Compound & Functional & Unrelaxed work of separation [J/m²] \\
\hline
TaS$_2$/1L MoSi$_2$N$_4$ & ML-r2SCAN+rVV10 & 0.32 \\
monolayer α-In2Se3 (octahedral In down) on Ag(111) & ML-r2SCAN+rVV10 & 0.87 \\
RuAl(110)/1L phosphorene & ML-r2SCAN+rVV10 & 3.83 \\
PdBi$_2$/1L SnS & ML-r2SCAN+rVV10 & 0.41 \\